Estimates, from a fitted model

# ML-estimated static dielectric constant
Rb0.94Cs0.06I | 4.87
Zn2SiTe4 | 11.2
Sr₅Ta₃.₁Nb₀.₉O₁₅ | 33.6
TiH₄WO₆ | 15.0
CaBP0.98As0.02O5 | 8.8
Be0.22Mg0.78O | 9.8
Cs₂La₂C₀.₁Ti₂.₉O₁₀ | 57
LuAlSi₂O₇ | 7.5
La2O2.55S0.45 | 17.6
Ca₃MoWO₉ | 13.5
CaSc6Si4SnS8 | 18.9
Tb₂GeO₅ | 11.7
YTiNbO₆ | 25.2
CsSrCdBr₅ | 7.9
PrSeIO₃ | 10.3
SrTe₂P₄O₁₅ | 11.2
Mg2MnSi2O7 [P-421m] | 7.1
Ba₂YbNbCe₀.₀₁₄₄La₀.₀₀₃₆O₆.₀₄ | 34.5
Ce₀.₄₉Sm₀.₅₁O₁.₈₅ | 22.4
Li₀.₀₆Ag₁.₉₄S | 18.5
Ba₀.₂₂Ca₀.₇₈TiO₃ | 427
Cl₀.₄I₀.₆ | 4.95
Na₃Pr₂Co₃O₉ | 15.1
ZnS₀.₉₅O₀.₀₅ | 8.5
ZnB₄S₇ | 8.8
LiFeSe₂O₈ | 9.5
Tb₃BMoO₉ | 14.9
Ca₂ZnWO₆ | 22.8
LiNb₀.₇₅As₀.₂₅O₃ | 21.4
CsPbBrF₆ | 8.2
BeAs₂ | 11.8
LiO₇ScV₂ | 11.7